Estimates, from a fitted model

For each compound: ML-estimated thermal conductivity [W m⁻¹ K⁻¹]; ML-estimated Young's modulus [GPa]; ML-estimated Debye characteristic temperature [K]; ML-estimated volume per atom [Å³]
Cu0.4455Rb0.0045Ag0.5InTe2 | 1.6 44.0 174 31.3
Sb0.02P0.98 | 14 49.3 308 20.3
BaLa2Te4 | 0.9 52 175 36.1
NiRhO2 | 100 193 440 10.59
LiTl3Te2 | 0.50 25.2 112 29.9
sodium gadolinium tungstate (NaGdW2O8) | 2.9 99 326 12.81
tetragonal SrSe3 (P-421m) | 1.2 54 216 26.2
KTbSe2 | 2.7 60 236 29.0
Cd0.8Ca0.2F2 | 1.8 85 338 13.07
cubic In0.982Pd0.3312Pt0.4968Au0.19 (Pm-3m) | 33 101 202 18.39
Co0.14CuSn1.86S4 | 1.3 66 269 20.9
Rb2Al2Bi3 | 1.1 28.6 142 35.8
AlInO3 | 14 268 605 10.66
RbAl(MoSe4)2 | 1.2 22.9 155 28.3
TmCoAs | 3.0 158 294 17.05
cubic Li6AsS5I (F-43m) | 1.5 35.2 286 20.4
Hg0.8Ba0.2Se | 0.36 42.2 150 28.6
LiS | 2.5 49.6 401 16.98
YHO2 | 4.9 130 473 11.12
Rb3Fe2Cl9 | 1.1 22.8 180 26.5
BaMn2SnSe4 | 0.8 52 205 26.6
BaZrAg2Se4 | 0.50 38.7 164 26.8
Ba2CaSO6 | 2.7 144 434 14.04
NaAl5S8 | 2.2 54 346 20.8